Please note that all values here are machine-learned estimates of the indicated method's results, not actual calculations or measurements. Some random noise has been added.

As for Ru(0001) bonded to baddeleyite-type HfO2(001) with B at a dose of 8.8e14 cm^-2 in between (remark: this method failed a lab check: a work of adhesion's change between two substrates), the relaxed work of separation with ML-predicted r2SCAN+rVV10 comes out at about 2.2 J/m².
The ML-predicted r2SCAN+rVV10 functional places the relaxed work of adhesion for rock salt-type TiC(110) covered first with 3.8e14 atoms/cm² of B and then with Re(0001) (remark: this method has passed no lab check, and failed one on pairs that react) at 4.6 J/m2.
Applied to an overlayer of Ag(111) on Ta-ended TaN(0001) (tungsten carbide structure) with 1.2e15 atoms/cm² of C at the buried interface (remark: this method has passed no lab check, and failed one on pairs that react), ML-predicted r2SCAN+rVV10 gives the work of separation (relaxed separated slabs minus the joined interface, per unit area, with the impurity on its preferred side) as 1.0 J/m².
Result for the Co(0001)/rhombohedral oxyfluoride-type YOF(0001) boundary decorated with Cl at a dose of 5.4e14 cm^-2 (remark: not checked against measurements), ML-predicted r2SCAN level, relaxed separation energy per unit area: about 0.1 J/m².
Next is a film of Pt(001) on rutile-type IrO2(110) with H at 8.0 atoms per nm² at the interface (remark: not checked against measurements), where ML-predicted r2SCAN puts the work of separation (relaxed, with the impurity staying on whichever surface gives the lower energy) at 0.45 J/m2.
Next is Ru(0001) on LaAlO3(10-10) (rhombohedral perovskite structure) with S at a dose of 7.9e14 cm^-2 between them (remark: this method failed a lab check: a work of adhesion's change between two substrates), where ML-predicted r2SCAN+rVV10 puts the relaxed work of separation at about 0.7 J/m2.
For TiSi-ended Ti5Si3(0001) (Mn5Si3 structure) coated with Cu(111), with B at 6.3 atoms per nm² at the boundary (remark: not checked against measurements), the impurity-modified work of separation expected from ML-predicted r2SCAN is 3.0 J/m2.
As for Hf(0001) on Pd2Si(11-21) (Fe2P structure) with 1.0e15 atoms/cm² of B between them (remark: this method has passed no lab check, and failed one on pairs that react), the work of adhesion (energy per area to part the interface into relaxed surfaces, leaving the impurity where the energy is lower) with ML-predicted r2SCAN+rVV10 comes out at 3.1 J/m2.
The impurity-modified work of separation obtained with ML-predicted r2SCAN for a layer of TiN(001) on a substrate of N-ended ε-Fe2N-type Ta2N(-12-11) with Mn impurities at 3.9e14 cm⁻² sandwiched between them (remark: not checked against measurements) is 1.83 J/m².
This section concerns Sn(100) on ReB2(11-20) (rhenium diboride structure) with 6.2e14 F atoms per square centimetre between them (remark: not checked against measurements), whose film-substrate work of separation (including relaxation, with the impurity remaining on the surface where it is more stable) in ML-predicted r2SCAN is 1.2 J/m².
ML-predicted r2SCAN puts the work of separation after relaxation for the Cu3Au(111)/tetragonal zirconia-type ZrO2(101) boundary decorated with Cl at a coverage of 1/4 ML (remark: not checked against measurements) at 0.04 J/m².
Based on ML-predicted r2SCAN+rVV10, the separation energy per unit area (after relaxation, impurity kept on the side that minimizes the energy) for Co(0001) on fluorite-type CaF2(111) with 3.9 atoms/nm² of H between them (remark: this method failed a lab check: a work of adhesion's change between two substrates) is estimated at about 0.6 J/m2.
Q: What is the ML-predicted r2SCAN+rVV10 impurity-modified work of separation for the Os(0001)/C54-type TiSi2(010) junction incorporating N at 11.1 atoms per nm² (remark: this method has passed no lab check, and failed one on pairs that react)? A: about 2.33 J/m2.
Applied to the Rh(111)/PtCoO2(11-20) (delafossite structure) stack with F at a dose of 1.1e15 cm^-2 between the layers (remark: this method has passed no lab check, and failed one on pairs that react), ML-predicted r2SCAN+rVV10 gives the relaxed separation work (lower of the values for leaving the impurity on the film or on the substrate) as about 1.9 J/m2.
ML-predicted r2SCAN+rVV10 predicts the relaxed work of separation (impurity left on the energetically preferred surface) for an overlayer of RuAl(110) on YB2(10-11) (aluminium diboride structure) with O at a coverage of 0.19 ML at the buried interface (remark: this method has passed no lab check, and failed one on pairs that react) to be 2.3 J/m2.
